Approximate values from a learned model for known or invented materials

[ML-r²SCAN+rVV10] NaCl(110) [Fm-3m] on AlNbO4(110) [C2/m] (remark: this method failed a lab check): work of separation = 0.60 J/m²
[ML-r²SCAN+rVV10] Fm-3m NaF(100) on P21/m Bi2In4S9(100), fit 2 (remark: this method failed a lab check): work of separation = 0.15 J/m²
[ML-r²SCAN+rVV10] RuAl(110) [Pm-3m] on Ge2As2Te5(0001) [P-3m1] (remark: this method failed a lab check): work of separation = 1.78 J/m²
[ML-r²SCAN+rVV10] YInO3(11-20) [P6_3cm] on MoS2(0001) [R3m] (remark: this method failed a lab check): work of separation = 0.45 J/m²